## Ru₃Mg/a-HfO₂ gate stack
ML-r²SCAN results
remark: a learned potential made the glass
unrelaxed work of separation: 2.61 J/m²

## crystalline CoN/a-HfO₂ gate stack
ML-r²SCAN results
remark: a learned potential made the glass
unrelaxed work of separation: 1.73 J/m²

## crystalline Ir₃Cu/a-HfO₂ gate stack, with 7 O/nm² at the interface
ML-r²SCAN results
remark: a learned potential made the glass
unrelaxed work of separation: 1.74 J/m²

## crystalline HfPbC₂/a-HfO₂ gate stack
ML-r²SCAN results
remark: a learned potential made the glass
unrelaxed work of separation: 1.30 J/m²

## largely disordered Zr₃Fe/a-HfO₂ gate stack, with 4.5 O/nm² at the interface
ML-r²SCAN results
remark: a learned potential made the glass
unrelaxed work of separation: 3.67 J/m²

## IrRu/a-SiO₂ gate stack
ML-r²SCAN results
remark: a learned potential made the glass
unrelaxed work of separation: 0.75 J/m²

## largely disordered AlIr/a-ZrO₂ gate stack, with 7 O/nm² at the interface
ML-r²SCAN results
remark: a learned potential made the glass
unrelaxed work of separation: 4.11 J/m²

## NbTa on amorphous HfSiO4 with 2 O/nm² between them
ML-r²SCAN results
remark: a learned potential made the glass
unrelaxed work of separation: 2.10 J/m²

## GaZr on amorphous Al2O3
ML-r²SCAN results
remark: a learned potential made the glass
unrelaxed work of separation: 1.70 J/m²

## Sr₃V/a-Al₂O₃ gate stack
ML-r²SCAN results
remark: a learned potential made the glass
unrelaxed work of separation: 2.65 J/m²

## crystalline Ta₃HfN₄/a-ZrO₂ gate stack, with 2 O/nm² at the interface
ML-r²SCAN results
remark: a learned potential made the glass
unrelaxed work of separation: 3.38 J/m²

## CaGa on amorphous HfSiO4
ML-r²SCAN results
remark: a learned potential made the glass
unrelaxed work of separation: 2.20 J/m²

## crystalline Sc3Zr on amorphous SiO2
ML-r²SCAN results
remark: a learned potential made the glass
unrelaxed work of separation: 4.02 J/m²

## CoPt/a-SiO₂ gate stack
ML-r²SCAN results
remark: a learned potential made the glass
unrelaxed work of separation: 0.58 J/m²

## IrNb/a-HfSiO₄ gate stack
ML-r²SCAN results
remark: a learned potential made the glass
unrelaxed work of separation: 2.04 J/m²

## crystalline MoSrN2 on amorphous ZrO2
ML-r²SCAN results
remark: a learned potential made the glass
unrelaxed work of separation: 2.48 J/m²